Surrogate-model predictions

crystal & symmetry & system & method & remark & result \\
\hline
wurtzite aluminium nitride & No. 186 & complex formed by an arsenic-for-nitrogen substitution and a nitrogen interstitial (As$_{N}$–N$_{i}$) & estimated HSE06 & shallow levels aren't counted & transition level below conduction band (-1/-3) 0.65 eV \\
monoclinic hafnium(IV) oxide & No. 14 & complex formed by an yttrium-for-hafnium substitution and an interstitial sodium atom (Y$_{Hf}$–Na$_{i}$) & surrogate HSE06 & shallow levels aren't counted & transition level above valence band (+1/0) 0.29 eV \\
α-quartz SiO2 & P3221 & P on O's site next to interstitial Li & ML-predicted HSE06 & shallow levels aren't counted & transition level above valence band (+1/0) 2.83 eV \\
SiC & P63mc & Ti migration by the interstitial mechanism, 4H, charge +3 & ML-estimated r²SCAN & - & migration barrier 2.49 eV \\
YF3 & Pnma & Ga migration by the interstitial mechanism, orthorhombic, charge +3 & ML-predicted r²SCAN & - & migration barrier 1.63 eV \\
anatase titanium(IV) oxide & - & complex formed by a tin-for-titanium substitution and an yttrium-for-titanium substitution (Sn$_{Ti}$–Y$_{Ti}$) & surrogate HSE06 & - & binding energy (positive if they attract) (between neutral defects) -0.03 eV \\
MgO & Fm-3m & Ba on Mg's site next to interstitial Li & surrogate HSE06 & shallow levels aren't counted & transition level above valence band (+2/+1) 0.29 eV \\
rutile germanium(IV) oxide & No. 136 & diffusion of germanium-site gallium via germanium vacancies, q=-5 & ML-predicted r²SCAN & - & migration barrier 2.5 eV \\
diamond-cubic germanium & No. 227 & complex formed by phosphorus on a lattice site and tellurium on a lattice site (P$_{Ge}$–Te$_{Ge}$) & ML-HSE06 & shallow levels aren't counted & transition level above valence band (+2/+1) 0.15 eV \\
alpha-aluminum(III) oxide & No. 167 & complex formed by an iron-for-aluminum substitution and a silicon-for-aluminum substitution (Fe$_{Al}$–Si$_{Al}$) & ML-HSE06 & - & binding energy (positive if they attract) (Fe_Al(+1) + Si_Al(+1) → Fe_Al–Si_Al(+2)) -0.32 eV \\
rutile tin(IV) oxide & - & complex formed by a carbon-for-tin substitution and a magnesium-for-tin substitution (C$_{Sn}$–Mg$_{Sn}$) & ML-predicted HSE06 & - & binding energy (positive if they attract) (C_Sn(0) + Mg_Sn(0) → C_Sn–Mg_Sn(0)) 1.45 eV \\
diamond-cubic elemental silicon & No. 227 & Ge$_{i}$ diffusion, q=+1 & ML-predicted r²SCAN & - & migration barrier 0.7 eV \\
bixbyite In2O3 & Ia-3 & Lu on In's site next to interstitial H & ML-predicted HSE06 & - & binding energy (positive if they attract) (Lu_In(0) + H_i(+1) → Lu_In–H_i(+1)) 0.09 eV \\
cubic yttrium sesquioxide & - & complex formed by a tellurium-for-oxygen substitution and an interstitial vanadium atom & ML-HSE06 & - & binding energy (positive if they attract) (Te_O(0) + vanadium_i(0) → Te_O–vanadium_i(0)) 0.6 eV \\
hexagonal La2O3 & P-3m1 & C on O's site next to F on O's site & ML-HSE06 & shallow levels aren't counted & transition level above valence band (+1/0) 2.98 eV \\
β-gallium sesquioxide & - & complex formed by a rhenium-for-gallium substitution and an yttrium-for-gallium substitution (Re$_{Ga}$–Y$_{Ga}$) & surrogate HSE06 & - & binding energy (positive if they attract) (between neutral defects) 0.13 eV \\
alpha-beryllium monoxide & - & complex formed by an indium-for-beryllium substitution and a sulfur-for-oxygen substitution (In$_{Be}$–S$_{O}$) & surrogate HSE06 & - & binding energy (positive if they attract) (between neutral defects) 0.82 eV \\
monoclinic ZrO2 & P21/c & Be on Zr's site next to Y on Zr's site & estimated HSE06 & - & binding energy (positive if they attract) (between neutral defects) 1.47 eV \\
wurtzite gallium mononitride & - & complex formed by a scandium-for-gallium substitution and an interstitial nickel atom (Sc$_{Ga}$–Ni$_{i}$) & surrogate HSE06 & shallow levels aren't counted & transition level above valence band (+2/+1) 0.84 eV \\
GaAs & F-43m & Te migration by the interstitial mechanism, zinc-blende, charge +1 & surrogate r²SCAN & - & migration barrier 1.05 eV \\
zinc-blende GaP & F-43m & interstitial Cu next to interstitial Li & surrogate HSE06 & - & binding energy (positive if they attract) (Cu_i(+1) + Li_i(+1) → Cu_i–Li_i(+2)) -0.16 eV \\
hafnium zirconate (HfZrO$_4$) & No. 7 & complex formed by a zinc-for-hafnium substitution and an interstitial hydrogen atom (Zn$_{Hf}$–H$_{i}$), alloy in an ordered configuration & surrogate HSE06 & - & binding energy (positive if they attract) (Fermi level at the host's own trapped hole's level) 0.43 eV \\
calcium difluoride (CaF$_2$) & No. 225 & complex formed by a molybdenum-for-calcium substitution and a scandium-for-calcium substitution (Mo$_{Ca}$–Sc$_{Ca}$) & surrogate HSE06 & shallow levels aren't counted & transition level above valence band (-1/-2) 8.83 eV \\
LaAlO3 & R-3c & Br migration by the interstitial mechanism, rhombohedral, charge -1 & ML-predicted HSE06 & - & migration barrier 1.17 eV \\
InGaZnO4 & P2/m & Sn on Ga's site next to Sn on Zn's site, an ordered alloy & surrogate HSE06 & - & binding energy (positive if they attract) (Sn_Ga(+1) + Sn_Zn(+1) → Sn_Ga–Sn_Zn(+2)) -0.4 eV \\